crystal  space group  functional  result
infinite-layer BaFeO2  -  ML-r²SCAN+U  logarithmic derivative of the magnetic moment with respect to volume 0.13
C4H6S3  P2_1/c  ML-r²SCAN+rVV10  energy separation between the two highest valence bands 0.000 eV
Y2AlSnIr  P4/mmm  ML-r²SCAN  minimum unscreened plasma energy over polarizations 3.24 eV
BaAg2SiS4  I222  ML-r²SCAN, of the electrons alone, at long wavelengths  refractive index 2.37